ML-r2SCAN+rVV10 with HSE06 band edges gives Al substituting for Zn in CdZn4Te4Se (Imm2, orthorhombic) (remark: further charges may be stable) a trap level Et − Ev (+1/0) of 2.0 eV.
ML-r2SCAN+rVV10 with HSE06 band edges gives Gd substituting for Se in Ba2P2Se6 (P21/c, monoclinic) (remark: further charges may be stable; 4f levels left out) a trap level Et − Ev (+1/0) of 1.6 eV.
ML-r2SCAN+rVV10 with HSE06 band edges predicts that a S-on-Si antisite defect in PtSiS3 (P21/c, monoclinic) (remark: further charges may be stable) has a trap level Et − Ev (+1/0) of 0.8 eV.
ML-HSE gives Se substituting for P in BaGe2P2 (P42mc, tetragonal) (remark: further charges may be stable) a trap level Et − Ev (+1/0) of 1.2 eV.
ML-HSE gives a Se monovacancy in Y2Ag2O2TeSe (P4mm, tetragonal) (remark: further charges may be stable) a trap level Et − Ev (+1/0) of 0.3 eV.
ML-HSE gives a Zn monovacancy in ZnSeO3 (Pbca, orthorhombic) (remark: further charges may be stable) a trap level Et − Ev (+1/0) of 0.6 eV.
ML-HSE gives Cl substituting for S in HgZn2S3 (mercury zinc sulfide) (Cc, monoclinic) (remark: further charges may be stable) a trap level Et − Ev (+1/0) of 2.1 eV.
ML-r2SCAN+rVV10 with HSE06 band edges gives As on S's site in BaPdS2 (Cmcm) (remark: further charges may be stable) a trap level Et − Ev (+1/0) of 0.6 eV.
ML-HSE predicts that Mn substituting for Zn in CaZnO2 (calcium zinc oxide) (Pna21, orthorhombic) (remark: further charges may be stable) has a trap level Et − Ev (+1/0) of 1.7 eV.
ML-r2SCAN with HSE06 band edges gives Mg substituting for Cu in Cu2AlBSe4 (I-4, tetragonal) (remark: further charges may be stable) a trap level Et − Ev (+1/0) of 2.3 eV.
ML-HSE predicts that a P-on-Ga antisite defect in GaAl2P3 (gallium aluminum phosphide) (Cc, monoclinic) (remark: further charges may be stable) has a trap level Et − Ev (+1/0) of 1.5 eV.
ML-HSE gives Zr substituting for La in La2GaN3 (lanthanum gallium nitride) (C2/c, monoclinic) (remark: further charges may be stable) a trap level Et − Ev (+1/0) of 2.5 eV.
ML-HSE gives O vacancy in Sr5Sc3TiAl3O16 (P-1) (remark: further charges may be stable) a trap level Et − Ev (+1/0) of 4.1 eV.
ML-HSE predicts that Mn on Pd's site in K2PdO3 (Cmcm) (remark: further charges may be stable) has a trap level Et − Ev (+1/0) of 0.7 eV.
ML-r2SCAN with HSE06 band edges predicts that Dy on Zn's site in MgZn2S3 (Imm2) (remark: further charges may be stable; 4f levels left out) has a trap level Et − Ev (+1/0) of 3.5 eV.
ML-HSE predicts that F substituting for O in LuNbO4 (lutetium niobium oxide) (P2/c, monoclinic) (remark: further charges may be stable) has a trap level Et − Ev (+1/0) of 4.0 eV.